Estimates for ideal, clean interfaces

[ML-r²SCAN+rVV10] Ti3Se4(10-10) on PtAl(110): W_sep = 1.88 J m⁻²
[ML-r²SCAN+rVV10] Fe4N(100) on Ta2B(101): W_sep = 4.99 J m⁻²
[ML-r²SCAN+rVV10] Ba2ZrS4(001) on NdPdBi(110): W_sep = 0.83 J m⁻²
[ML-r²SCAN+rVV10] P63/m Nb3S4(11-20) on Fm-3m CdF2(111) (remark: this method failed a lab check: work of separation): W_sep = 1.05 J m⁻²
[ML-r²SCAN+rVV10] Fm-3m ZrN(100) on P4132 Mo3Al2C(100): W_sep = 2.77 J m⁻²
[ML-r²SCAN+rVV10] HfSi(210) on Cu2ZnGeS4(001) (remark: this method failed a lab check: work of separation): W_sep = 1.47 J m⁻²
[ML-r²SCAN+rVV10] Pm-3m HoHg(111) on Pbcn W2C(010): W_sep = 3.8 J m⁻²
[ML-r²SCAN+rVV10] Zr(0001) on Nb3B2(111): W_sep = 4.43 J m⁻²
[ML-r²SCAN+rVV10] LaB6(111) on BaPbO3(110) (remark: this method failed a lab check: work of separation): W_sep = 3.11 J m⁻²
[ML-r²SCAN+rVV10] Pt2Si(112) on CuTe(001): W_sep = 0.94 J m⁻²
[ML-r²SCAN+rVV10] ZrTe(10-11) on TaGe2(10-11): W_sep = 2.49 J m⁻²
[ML-r²SCAN+rVV10] Hf5Te4(110) on LaGaO3(001) (remark: this method failed a lab check: work of separation): W_sep = 1.31 J m⁻²
[ML-r²SCAN+rVV10] R-3m Tl2O(0001) on 6H SiC(0001)A: W_sep = 0.87 J m⁻²
[ML-r²SCAN+rVV10] Fd-3m Ge(100) on I-42d ZnSnP2(100): W_sep = 1.4 J m⁻²
[ML-r²SCAN+rVV10] Pm-3m SmRh(100) on Fd-3m MgSc2S4(100) (remark: this method failed a lab check: work of separation): W_sep = 2.01 J m⁻²
[ML-r²SCAN+rVV10] PtSn2(110) on V3S(100): W_sep = 2.31 J m⁻²
[ML-r²SCAN+rVV10] ZrTe2(0001) on hexagonal Si3N4(0001) (remark: this method failed a lab check: work of separation): W_sep = 0.48 J m⁻²
[ML-r²SCAN+rVV10] Ta6S(001) on NiSi2(111): W_sep = 4.16 J m⁻²
[ML-r²SCAN+rVV10] HfRu(100) on YPt3(100): W_sep = 5.95 J m⁻²
[ML-r²SCAN+rVV10] Ag(110) on NaHF2(11-20) (remark: this method failed a lab check: work of separation): W_sep = 0.39 J m⁻²
[ML-r²SCAN+rVV10] MnAl(001) on Cu(111): W_sep = 3.14 J m⁻²
[ML-r²SCAN+rVV10] ZnSiN2(010) on HfO2(001) [Pbca]: W_sep = 3.39 J m⁻²
[ML-r²SCAN+rVV10] tetragonal MoO2(001) on GdTaO4(11-1) (remark: this method failed a lab check: work of separation): W_sep = 1.75 J m⁻²
[ML-r²SCAN+rVV10] LaPb3(110) on CaO(100) (remark: this method failed a lab check: work of separation): W_sep = 0.77 J m⁻²